ML-r²SCAN on a learned potential's paths gives aluminum vacancy diffusion in tetragonal Ru₂Al₃ in I4/mmm, no. 139 (path: the easiest) a migration barrier of 0.83 eV.
ML-r2SCAN gives orthorhombic Hf₃MnB₇ in Cmcm, no. 63 a bulk modulus of 249 GPa.